Estimates from a network trained on simulations for real and hypothetical materials (not first-principles results):

1. Mn in I-43m, dilute Mo solute: ML-DFT (r2SCAN) heat of solution from its element -0.02 eV
2. body-centered tetragonal In, dilute solid solution of zinc: ML-DFT (r2SCAN) heat of solution from its element 0.41 eV
3. Ti in P63/mmc, dilute Si solute: ML-DFT (r2SCAN) heat of solution from its element -1.37 eV
4. fcc Mo, dilute solid solution of phosphorus: ML-DFT (r2SCAN) heat of solution from its element -0.09 eV